Properties predicted by machine learning for real and hypothetical materials (not first-principles results):

| crystal | space group | theory | plasma frequency [eV] |
|---|---|---|---|
| tetragonal Y$_3$AsNi$_8$ | #99 | ML-r2SCAN | 2.55 |